About these data: all values are estimated by a machine-learned model of the named method and are neither calculated nor measured. Some random noise has been added.

Question: For an extra Al atom between lattice sites at the boundary between Ge(001) and a film of LaGa2 (remark: an idealized interface), what is the segregation energy per dopant atom in ML-predicted r2SCAN? Answer: -2.2 eV.
With ML-predicted r2SCAN, the work of separation (relaxed, with the impurity staying on whichever surface gives the lower energy) for Pd(001)/Si3N4(0001) (β-silicon nitride structure) with S at an areal density of 8.0 nm^-2 between film and substrate (remark: not checked against measurements) is about 0.33 J/m².
For the 1NN complex of a single Cl interstitial with a single Bi atom replacing O in BeO (P63mc), the neutral complex binding energy at the ML-predicted HSE06 level of theory is 0.15 eV.
Method: ML-predicted r2SCAN+rVV10; property: work of separation (relaxed separated slabs minus the joined interface, per unit area, with the impurity on its preferred side); structure: an overlayer of Mg(0001) on Ti-ended 211 MAX-type Ti2AlN(0001) with C at 11.1 atoms per nm² at the buried interface (remark: this method has passed no lab check, and failed one on pairs that react); value: 3.0 J/m2.
The minimum segregation energy (interface minus semiconductor interior, at the most favourable site) for a single Cr interstitial at the boundary between Si(111) and a film of BeAu (remark: an idealized interface), according to ML-predicted r2SCAN, is -1.9 eV.
ML-predicted HSE06 puts the pair stabilization energy (energy saved by combining two neutral defects into a neutral complex) for an extra Cu atom between lattice sites adjacent to one Sb atom in place of a host Zn atom in wurtzite ZnO at 0.9 eV.
With ML-predicted r2SCAN, the segregation energy (best interface site versus semiconductor bulk, negative values favour pile-up) for the N_Si substitutional defect at the Hf5Ge3/SiGe(001) interface (remark: an idealized interface) is -4.7 eV.
Property: interfacial work of separation (both surfaces relaxed, impurity retained by the one that binds it more strongly); system: the Sn(100)/δ-MoN-type MoN(0001) junction incorporating 7.9e14 Cl atoms per square centimetre (remark: not checked against measurements); ML-predicted r2SCAN value: 0.9 J/m2.
Density functional theory with ML-predicted r2SCAN puts the interfacial dopant segregation energy for AuCu on Si(001) with the O_i defect at the interface (remark: an idealized interface) at about -0.66 eV.
For C-ended WC(0001) (tungsten carbide structure) coated with Zn(0001), with 13.7 atoms of Cr per square nanometre at the boundary (remark: not checked against measurements), we find the ML-predicted r2SCAN interfacial work of separation (both surfaces relaxed, impurity retained by the one that binds it more strongly) to be about 2.9 J/m².
The predicted separation energy per unit area (after relaxation, impurity kept on the side that minimizes the energy) for cubic perovskite-type SrMoO3(110) covered first with an amount of Cr equivalent to 0.81 ML and then with Ag(001) (remark: this method has passed no lab check, and failed one on pairs that react), using ML-predicted r2SCAN+rVV10, is 2.5 J/m2.
With ML-predicted HSE06, the pairwise binding energy for the Co_Si substitutional defect in the first coordination shell of one S atom in an interstitial position in Si (remark: all defects neutral) is 1.39 eV.
Note on Ta substituting for W with Sr occupying one W site as its nearest neighbour in monolayer WSe2: pair binding energy (neutral charge states, negative if unbound) with ML-predicted HSE06 is 0.7 eV.
Property: binding energy (cost of moving the two defects far apart, all species neutral); system: HfZrO4 (Pc) containing B occupying one Hf site and the O monovacancy as nearest neighbours; ML-predicted HSE06 value: about 4.2 eV.
The predicted complex binding energy (sum of the two neutral formation energies minus that of the neutral pair) for the Ru interstitial in the first coordination shell of a single O atom replacing N in bulk hexagonal BN, using ML-predicted HSE06, is about 1.9 eV.
This section concerns the Ru(0001)-on-MgO(110) (rock salt structure) interface carrying 12.9 atoms of H per square nanometre (remark: not checked against measurements), whose interfacial work of separation (both surfaces relaxed, impurity retained by the one that binds it more strongly) in ML-predicted r2SCAN is 1.2 J/m2.
For the binding energy (neutral pair relative to its separate neutral parts, positive if bound) for SiGe (F-43m) containing a single Ru atom replacing Si and an extra Cu atom between lattice sites as nearest neighbours, the ML-predicted HSE06 value is 1.7 eV.
